Rough figures, taken from calculations and perturbed at random.

With exchange and correlation described by approximate HSE06, the binding energy E_b (neutral pair from neutral constituents, positive if bound) for a F substitutional on O adjacent to H in an interstitial position in sinoite (disilicon dinitride oxide) (remark: the host may rearrange around F_O–H_i(0); the host may rearrange around F_O(0)) is about 3.91 eV.
Method: approximate r2SCAN; property: E(solute at interface) − E(solute in bulk GaN); structure: cadmium substituted for aluminum or gallium at the interface between Al0.25Ga0.75N and the GaN(0001) substrate (2.85×10¹⁴ per cm²); value: about -0.02 eV.
If you need the E(N site, bulk Al0.25Ga0.75N) − E(main interface site) for the Al0.25Ga0.75N/GaN(0001) heterostructure with an interfacial N atom replaced by As (2.85×10¹⁴ per cm²), approximate HSE06 gives 0.29 eV.
Checked the approximate r2SCAN+rVV10 with HSE06 band edges Schottky barrier to the valence band for rhombohedral MgB9N (0001) contacted by trigonal PtSe2 (0001) (remark: this method failed a lab check: a barrier's change between two metals on one substrate) and got about 1.0 eV.
Modelling 1L-BN/1L-PtO2 (remark: this method failed a lab check: barrier for holes) with approximate r2SCAN+rVV10 with HSE06 band edges, one finds that the valence-band edge of the bottom layer above that of the top layer is about -1.40 eV.
Our approximate HSE06 with spin–orbit coupling estimate of the segregation energy with respect to a bulk site for the carbon impurity occupying silicon site 1 in plane 4, surrounded by 4 Si, at an amorphous Ti0.50Si0.50 contact on silicon (wide sample 5) is -0.30 eV.
Approximate r2SCAN | a F substitutional on O adjacent to a N substitutional on O in IGZO (P2/m, no. 10, an ordered alloy) (remark: the host may rearrange around N_O(+2)) | binding energy E_b (F_O⁺ + N_O²⁺ -> (F_O-N_O)³⁺, positive if bound) | -0.32 eV
We consider cubic C (100)/orthorhombic Ag2BaSnS4 (001), for which the approximate r2SCAN+rVV10 with HSE06 band edges valence-band edge of the film above that of the substrate is about -1.15 eV.
Applied to a Mg substitutional on Si adjacent to a C-site vacancy in 4H-silicon carbide (P63mc, no. 186), approximate r2SCAN gives the E_rel (lowest found at r = 3.61 Å, q = -2, zero at the nearest pair) as about 1.63 eV.
The approximate r2SCAN value of the binding energy of the solute-vacancy pair (positive when bound) for diffusion of the Nb_Ag-V_Ag complex in fcc silver (Fm-3m, no. 225) is 0.03 eV.
When Ca on Al's site next to a vacancy of N in wurtzite AlN (P63mc) is treated with approximate PBE0, the charge-state transition level (2+/+) referenced to the VBM is about 1.74 eV.
With approximate r2SCAN+rVV10, the W_sep for 4H SiC (10-10) on an orthorhombic Cs2P3 (001) substrate is 0.73 J m-2.
Approximate r2SCAN diffusion activation energy for diffusion of the Si_Ni-V_Ni complex in fcc nickel (Fm-3m, no. 225): 2.42 eV.
The predicted migration barrier for 3D percolation for P migration by the interstitial mechanism in AlN (P63mc, wurtzite, charge -1), using approximate r2SCAN, is 1.80 eV.
